Values estimated by a neural network

According to ML-r2SCAN+rVV10 with HSE06 band edges, the palladium(111)–yttrium disilicate (111) interface has a Schottky barrier height for electrons of 3.16 eV.
At the ML-r2SCAN+rVV10 with HSE06 band edges level, the tantalum(110)–scandium disilicate (111) interface shows a Schottky barrier height for electrons of 1.85 eV.
According to ML-r2SCAN+rVV10 with HSE06 band edges, Pd(001) on YTaO4(−111) (M′-fergusonite structure) has a Schottky barrier height for electrons of 2.40 eV.
At the ML-r2SCAN+rVV10 with HSE06 band edges level, the chromium(110)–barium fluoride (110) interface shows a Schottky barrier height for electrons of 2.62 eV.
According to ML-r2SCAN+rVV10 with HSE06 band edges, the AgMg(110)–strontium oxide (001) interface has a Schottky barrier height for electrons of 1.88 eV.
At the ML-r2SCAN+rVV10 with HSE06 band edges level, the iridium(111)–barium oxide (110) interface shows a Schottky barrier height for electrons of 1.34 eV.
According to ML-r2SCAN+rVV10 with HSE06 band edges, Pd(111) on BN(0001) (layered boron nitride structure) has a Schottky barrier height for electrons of 3.57 eV.
According to ML-r2SCAN+rVV10 with HSE06 band edges, Ca(001) on PbF2(111) (fluorite structure) has a Schottky barrier height for electrons of 1.40 eV.
At the ML-r2SCAN+rVV10 with HSE06 band edges level, the silver(001)–boron oxide (01$\bar{1}$1) interface shows a Schottky barrier height for electrons of 2.72 eV.
According to ML-r2SCAN+rVV10 with HSE06 band edges, the calcium(111)–zirconium silicate (101) interface has a Schottky barrier height for electrons of 1.49 eV.
At the ML-r2SCAN+rVV10 with HSE06 band edges level, the iridium(111)–magnesium tungstate ($\bar{1}$11) interface shows a Schottky barrier height for electrons of 1.30 eV.
According to ML-r2SCAN+rVV10 with HSE06 band edges, the palladium(111)–magnesium fluoride (100) interface has a Schottky barrier height for electrons of 3.25 eV.
According to ML-r2SCAN+rVV10 with HSE06 band edges, the tantalum(110)–4H-structured silicon carbide (11$\bar{2}$0) interface has a Schottky barrier height for electrons of 1.28 eV.
At the ML-r2SCAN+rVV10 with HSE06 band edges level, the aluminum(111)–lanthanum scandate (100) interface shows a Schottky barrier height for electrons of 1.70 eV.
According to ML-r2SCAN+rVV10 with HSE06 band edges, the yttrium(0001)–zirconium silicate (100) interface has a Schottky barrier height for electrons of 1.29 eV.
At the ML-r2SCAN+rVV10 with HSE06 band edges level, the titanium nitride (001)–Sr-ended strontium stannate (010) interface shows a Schottky barrier height for electrons of -0.36 eV.